Output of a DFT surrogate for known or invented materials:

## Ni2PdMn3(PO4)6 (space group P1)
ML-r2SCAN+U results
valence-band separation Ev1 − Ev2 within the VBM spin channel: 0.320 eV

## orthorhombic Cs3RuO5 (space group Cmcm, No. 63)
ML-DFT (r2SCAN) results
valence-band separation Ev1 − Ev2 within the VBM spin channel: 0.000 eV